Every entry in this file is a machine-learned estimate of what the listed functional would return, not a calculated or measured result. Some random noise has been added.

The table lists the surrogate DFT-HSE06 total binding energy (energy released on assembling the neutral cluster from isolated neutral defects) for a complex of one vacancy and one C and three As on adjoining lattice sites in α-Ge as about 4.93 eV.
Next is the F–Li complex (F_Si–Li_Ge) in zinc-blende SiGe (#216, ordered alloy), where surrogate DFT-HSE06 puts the binding energy (positive if they attract) (between neutral defects) at 3.61 eV.
Q: What is the surrogate DFT-HSE06 pairing energy (neutral pair from neutral constituents, energy cost of separating the pair) for the platinum-sodium pair (Pt_{i}–Na_{Ge}) in zinc-blende Si0.5Ge0.5 (ordered alloy)? A: 3.3 eV.
Within surrogate DFT-HSE06, the incremental binding energy (separate cluster and interstitial minus the combined complex, all neutral) for diamond cubic Si (Fd-3m) containing the Pt interstitial attached to the N2V complex comes to 3.0 eV.
Surrogate DFT-HSE06 puts the pairing energy (> 0 is attractive) for neutral defects for Ti on Ge's site next to interstitial Ag in diamond-cubic Ge (Fd-3m) at about 1.9 eV.
In this work, the E_b (neutral defects, positive = bound) for Li on Ge's site next to Mg on Ge's site in zinc-blende SiGe (F-43m, an ordered alloy) at the surrogate DFT-HSE06 level is 2.8 eV.
Result for the Bi2Se2V cluster in diamond cubic Si (Fd-3m) (remark: all defects neutral), surrogate DFT-HSE06 level, total binding energy: 8.6 eV.
The surrogate DFT-HSE06 prediction for the cumulative binding energy of a single MgAl3V defect in diamond cubic Si (Fd-3m) (remark: all defects neutral) is about 5.4 eV.
Entry for O on Si's site next to Sn on Ge's site in zinc-blende SiGe (F-43m, an ordered alloy): surrogate DFT-HSE06 binding energy of the complex (positive = bound) for neutral defects = 0.9 eV.
For the complex formed when one Zn atom in an interstitial position joins a complex of one vacancy and four B on adjoining lattice sites in elemental silicon-I, the neutral-interstitial binding energy expected from surrogate DFT-HSE06 is 4.05 eV.
The surrogate DFT-HSE06 data give the binding energy Eb for neutral pair from neutral constituents (isolated defects minus complex) for a complex of a substitutional Ta dopant and a substitutional Mn dopant in diamond-cubic germanium as 2.0 eV.
Note that the surrogate DFT-HSE06 complex binding energy (isolated defects minus complex) for neutral pair from neutral constituents for a pair made of substitutional Na and an O interstitial (Na_Si–O_i) in Si is 1.75 eV.
Turning to B on Ge's site next to Ca on Si's site in zinc-blende SiGe (F-43m, an ordered alloy), the surrogate DFT-HSE06 binding energy E_b for neutral defects (energy cost of separating the pair) amounts to 0.8 eV.
We report the surrogate DFT-HSE06 binding energy Eb for neutral defects (energy released on pairing) for the carbon-platinum pair (C_Ge–Pt_Ge) in Ge as 0.49 eV.
If surrogate DFT-HSE06 is used for interstitial Co next to interstitial Co in zinc-blende SiGe (F-43m, an ordered alloy), the resulting E_b (> 0 is attractive) for neutral pair from neutral constituents is 0.93 eV.
Entry for interstitial Ag next to interstitial Mn in zinc-blende SiGe (F-43m, an ordered alloy): surrogate DFT-HSE06 pairing energy for neutral defects (isolated defects minus complex) = 0.7 eV.
